Estimates for ideal, clean interfaces

| crystal | method | remark | ideal work of separation [J/m2] |
|---|---|---|---|
| P6/mmm YCo₅(0001) on Im3̄m Na(111) | estimated r2SCAN+rVV10 | - | 1.66 |
| P4/mmm NbIr(100) on Pnma Sr₂Ge(010) | estimated r2SCAN+rVV10 | this method failed a lab check: work of separation | 2.94 |
| P6₃/mmc Zn(0001) on I4₁/a CaMoO₄(112) | estimated r2SCAN+rVV10 | this method failed a lab check: work of separation | 0.46 |
| P3̄m1 TiSe₂(0001) on P6̄2m Pd₂Ge(101̄0) | estimated r2SCAN+rVV10 | - | 1.04 |
| Im3̄m Fe(110) on Pnma BiF₃(100) | estimated r2SCAN+rVV10 | this method failed a lab check: work of separation | 1.04 |
| Ir(001)–Y₂Si₂O₇(110) (thortveitite structure) interface | estimated r2SCAN+rVV10 | this method failed a lab check: a work of adhesion's change between two substrates | 1.43 |
| P6/mmm MgB₂(101̄0) on R3̄m Pt₂Te₃(0001) | estimated r2SCAN+rVV10 | - | 1.23 |
| P6₃/mmc ZrNi₃(101̄0) on Fm3̄m TiC(100) | estimated r2SCAN+rVV10 | - | 3.24 |
| Pnma TlF₃(101) on I4/mcm Ba₃SiO₅(001) | estimated r2SCAN+rVV10 | - | 1.83 |
| Pm-3n V3Ge(111) on R-3 MgPSe3(0001) | estimated r2SCAN+rVV10 | this method failed a lab check: work of separation | 3.05 |
| R32 Ni₃Se₂(011̄2) on Pm3̄m LuPd(110) | estimated r2SCAN+rVV10 | - | 2.06 |
| P2₁/c MoO₂(101̄) on P6₃/mmc Na₃As(0001) | estimated r2SCAN+rVV10 | this method failed a lab check: work of separation | 0.83 |
| P42/mnm IrO2(110) on Fm-3m TiC(100) | estimated r2SCAN+rVV10 | - | 2.68 |
| AgMg(110) on SiO2(110) (rutile structure) | estimated r2SCAN+rVV10 | this method failed a lab check: a work of adhesion's change between two substrates | 0.97 |
| R3̄m Ba₂NF(0001) on R3̄m NaYS₂(0001) | estimated r2SCAN+rVV10 | - | 0.52 |
| Pm3̄m MgPd(110) on C2/m Nb₂Se(100) | estimated r2SCAN+rVV10 | - | 1.82 |
| Pbam Ti₉Se₂(010) on P2/c InTaO₄(111̄) | estimated r2SCAN+rVV10 | this method failed a lab check: work of separation | 2.17 |
| Ba(110)–Ca-terminated CaZrO₃(010) (orthorhombic perovskite structure) interface | estimated r2SCAN+rVV10 | this method failed a lab check: a work of adhesion's change between two substrates | 0.75 |
| Pm3̄m Rb₃AuO(110) on Pnma YScO₃(001) | estimated r2SCAN+rVV10 | - | 1.1 |
| P3₁21 GeO₂(101̄0) on Fd3̄m MgAl₂O₄(111) | estimated r2SCAN+rVV10 | - | 2.68 |
| R3̄m Sb(0001) on Pm3̄m PaIr₃(111) | estimated r2SCAN+rVV10 | - | 2.05 |
| Pm3̄m CoGa(111) on C2/m MnPS₃(001) | estimated r2SCAN+rVV10 | this method failed a lab check: work of separation | 1.43 |
| Fm3̄m ThSe(100) on Fd3̄m MgCu₂(100) | estimated r2SCAN+rVV10 | - | 1.58 |
| Fd3̄m LaRu₂(111) on P6₃mc AlN(0001)A | estimated r2SCAN+rVV10 | this method failed a lab check: work of separation | 3.42 |